(001)-oriented orthorhombic intermetallic ZrTiMo surface (Cmcm) | ML-RPBE | hydrogen adsorption energy calculated with the RPBE functional: -0.9 eV
tetragonal PZT 50/50 (110) [perovskite (100)]/cubic HfPdSn(110) interface | ML-r2SCAN+rVV10 with HSE06 band edges | valence-band edge of Pb2ZrTiO6 above that of HfPdSn: -2.9 eV
hexagonal actinium niobium tungsten sulfide (AcNb3WS8) (P63/mmc), (0001) slab | ML-r2SCAN | E_surf: 0.8 J/m^2
orthorhombic vanadium silicide (VSi2) (Ccce), (312) slab | ML-r2SCAN | vacuum work function: 4.4 eV
interface between copper(001) and thortveitite-structured yttrium disilicate (110) | ML-r2SCAN+rVV10 with HSE06 band edges | electron injection barrier: 2.4 eV
cubic lead yttrium oxide (PbY12O20) (I23) | ML-r2SCAN | high-frequency dielectric constant ε∞ (r2SCAN): 4.1
tetragonal Pb2AsNbO6 (I41/amd) | ML-r2SCAN | formation enthalpy: -1.8 eV per atom
TaFeSb (I41/a), (001) surface, from the bulk band edges | ML-r2SCAN | E_vac − E_VBM: 4.4 eV
(001)-oriented orthorhombic SmBO3 surface (Pnma), from the bulk band edges | ML-HSE06 (remark: 4f levels left out) | E_vac − E_VBM: 6.3 eV
Al, dilute Se impurity | ML-r2SCAN | impurity solution energy relative to its pure element: 1.0 eV
bilayer Sb2Se3 | ML-r2SCAN+rVV10 (remark: this method failed a lab check) | W_sep: 0.30 J/m^2
interface between tungsten(110) and germanium dioxide (110) (rutile type) | ML-r2SCAN+rVV10 with HSE06 band edges | electron injection barrier: 0.8 eV